These calculated values have been blurred a little, so none is exact

We ran approximate HSE06 on substitutional copper on the gallium site complexed with substitutional indium on the gallium site in ZB GaAs and found that its binding energy of the complex (energy cost of separating the pair) for neutral pair from neutral constituents is 0.06 eV.